Predictions of a model fitted to DFT for materials that may not exist (not simulated directly).

Calculations on Y4Ba4K8Se11SI3Cl (#11) with ML-HSE yield a predicted least direct gap of 2.9 eV.
With ML-r2SCAN+U, we obtain for BiO2 (#12) a predicted least direct gap of 1.6 eV.
Calculations on MgBa3Cs4H3Br9 (#2) with ML-r2SCAN0 yield a predicted least direct gap of 6.3 eV.
Calculations on TiCu2O4 (#15) with ML-r2SCAN+U yield a predicted least direct gap of 1.3 eV.
Calculations on In4Li12Na4GeTe12 (#197) with ML-HSE yield a predicted least direct gap of 2.0 eV.
Calculations on TiSrRb2O4 (#31) with ML-r²SCAN yield a predicted least direct gap of 3.8 eV.
Calculations on UMoO2Cl4 (C2/c) with ML-r2SCAN+U+rVV10 yield a predicted least direct gap of 1.6 eV.
With ML-HSE, we obtain for Al2AuPtPdHf3P (#156) a predicted least direct gap of 0.8 eV.
With ML-HSE, we obtain for TaTiGdCaO7 (#74) a predicted least direct gap of 4.1 eV.
With ML-r²SCAN, we obtain for Al3MoN5 (Pnma) a predicted least direct gap of 1.6 eV.
Calculations on Zn3Zr2Ba3Si2O14 (#63) with ML-r2SCAN+rVV10 yield a predicted least direct gap of 4.0 eV.
Calculations on PbB5O7F3 (#36) with ML-HSE yield a predicted least direct gap of 7.1 eV.
With ML-r²SCAN, we obtain for Sr3Zr2Sb2O12 (R-3m) a predicted least direct gap of 4.2 eV.
Calculations on GaBa3SbO6 (#167) with ML-HSE yield a predicted least direct gap of 3.4 eV.
Calculations on Fe2YO3F3 (#52) with ML-r2SCAN+U yield a predicted least direct gap of 2.7 eV.
Calculations on SnCd2GeP4 (#82) with ML-GW (G0W0@r2SCAN) yield a predicted least direct gap of 1.4 eV.